Approximate values from a learned model for possibly hypothetical materials.

BiSb2U3 in C2/c; ML-r²SCAN+rVV10; resistivity–mean free path product (ρλ): 52.1 ×10⁻¹⁶ Ω m²
TaMnPd5 in Cmmm; ML-DFT (r2SCAN); resistivity–mean free path product (ρλ): 22.0 ×10⁻¹⁶ Ω m²
Au4Lu in I4/m; ML-DFT (r2SCAN); resistivity–mean free path product (ρλ): 16.2 ×10⁻¹⁶ Ω m²
In2ScSr3 in P-3m1; ML-DFT (r2SCAN); resistivity–mean free path product (ρλ): 35.9 ×10⁻¹⁶ Ω m²
GeLiNa in R-3m; ML-DFT (r2SCAN); resistivity–mean free path product (ρλ): 39.0 ×10⁻¹⁶ Ω m²
Bi6Ce2NS3 in C2/m; ML-DFT (r2SCAN); resistivity–mean free path product (ρλ): 39.9 ×10⁻¹⁶ Ω m²
Ag4Sn8Zn in Pmm2; ML-DFT (r2SCAN); resistivity–mean free path product (ρλ): 14.5 ×10⁻¹⁶ Ω m²
Cd3S2Zr in Amm2; ML-DFT (r2SCAN); resistivity–mean free path product (ρλ): 26.3 ×10⁻¹⁶ Ω m²
Mo4PdRu in F-43m; ML-DFT (r2SCAN); resistivity–mean free path product (ρλ): 10.0 ×10⁻¹⁶ Ω m²
As5Bi5Ni6Ti4 in P42/mmc; ML-DFT (r2SCAN); resistivity–mean free path product (ρλ): 23.2 ×10⁻¹⁶ Ω m²
Ni2ScY in P4/mmm; ML-DFT (r2SCAN); resistivity–mean free path product (ρλ): 8.5 ×10⁻¹⁶ Ω m²
As2LaO4Te2V2 in C2/m; ML-DFT (r2SCAN); resistivity–mean free path product (ρλ): 48.0 ×10⁻¹⁶ Ω m²